amorphous SiO$_{2}$/HfO$_{2}$ stack with an oxide layer whose cations are 75% tantalum and 25% silver by ML-r2SCAN meta-GGA (remark: a learned potential made the glass; this method failed a lab check; the HfO2 is largely crystalline) → ΔV$_{T}$ -0.496 V